# Surrogate-model predictions for materials that may not exist

β-Ga2O3/β-Al1.25Ga0.75O3 interface, (001) orientation, at the in-plane lattice constant of β-In0.25Ga1.75O3 by an ML model of a dielectric-dependent hybrid + spin-orbit coupling (remark: this method failed a lab check) → conduction-band edge of β-Al1.25Ga0.75O3 above that of β-Ga2O3 1.04 eV